1. 1L-phosphorene in contact with RuAl(110): ML-r2SCAN+rVV10 unrelaxed work of separation 3.83 J/m²
2. Sc24Sn16Sb20S15 in I4/mmm: ML-r²SCAN shear modulus 40.9 GPa
3. Fr4Cs2LiAg2Cl9 in P4/nmm: ML-r2SCAN+rVV10 (remark: without LO-TO splitting) highest zone-center phonon 300 cm⁻¹
4. B3AsP2 in P3m1, H interstitial defect: an ML model of the study of a defect (r2SCAN, against HSE06's band edges) (remark: further charges may be stable) defect's formation energy in mid-gap, under the growth that favours it 3.15 eV
5. CsSm2Ag3Se5 in Cmcm: ML-r2SCAN+rVV10 (remark: without LO-TO splitting) highest zone-center phonon 193 cm⁻¹
6. Zr(CN2)2 in Pnnm: ML-r2SCAN+rVV10 bulk modulus 45.2 GPa
7. Bi (elemental bismuth) in R-3m, isolated S solute atom: ML-r2SCAN+rVV10 heat of solution from its element 0.30 eV
8. BaO (baria) in P4/nmm: ML-r2SCAN and r2SCAN+rVV10 electronic permittivity 3.91